| Crystal | Space group | Theory | Result |
|---|---|---|---|
| VRh₂In | Ama2 | ML-r2SCAN | σ_abs/V for a small spherical nanoparticle in water at λ = 700–1350 nm 3.2 μm²/μm³ |
| BaAgAu2 | Pmn21 | ML-r2SCAN | Young modulus 54 GPa |
| Ca₃MgO₄ | Pmmm | ML-r2SCAN | lattice vibrational free energy at 100 K 56 meV per atom |
| In₀.₀₆₂₅Al₀.₇₅Ga₀.₁₈₇₅Sb/GaAsSb (Sb content 75%) heterojunction on GaAs₀.₁₂₅Sb₀.₈₇₅(001) | - | ML-HSE06 with spin–orbit coupling | predicted band gap E_g of the second layer 0.44 eV |
| Mg₇GaFe₈O₁₆ | P-1 | ML-r2SCAN | FM stabilisation energy against the most favourable competing order -38 meV per magnetic atom |
| KCaGdBr₆ | P-31c | ML-r2SCAN+U shifted to the HSE06 gap | predicted excess of the optical onset over the energy gap 0.13 eV |
| Mn₂Ni₆ZnGe | C2/m | ML-r2SCAN | reflectivity (450 nm) 54 % |
| BiOF | P4/nmm | ML-r2SCAN+rVV10 | lattice vibrational free energy at 100 K 37 meV per atom |